## Sr6CaZn12In3Cu4Ni9 [P1, triclinic]
ML-r²SCAN results
resistivity times mean free path: 20.2 ×10⁻¹⁶ Ω m²

## amorphous Si77Y13Ca10 oxide
ML-r2SCAN+rVV10 results
remark: a learned potential made the glass
mean bond length: 1.842 Å

## Sr2GeO4 [Pna21]
ML-r2SCAN+U results
birefringence: 0.017

## AgCuIn2S4 [Pc, monoclinic]
ML-r²SCAN results
distance to the next valence band of its spin: 0.010 eV

## Ba6Y2W3O18 [R-3m, rhombohedral]
ML-r²SCAN results
electron mass (in the ab plane): 1.42 m_e

## CoAlF6 [P-31c, trigonal]
ML-r2SCAN shifted to the HSE06 gap results
refractive index at 589 nm (across c): 1.55

## Tl2Se3O7 [P-1, triclinic], at T = 300 K
ML-r²SCAN results
isochoric heat capacity: 1.86 MJ/(m³ K)

## Rb5TlI6 [C2/m, monoclinic]
ML-HSE results
predicted least direct gap: 4.75 eV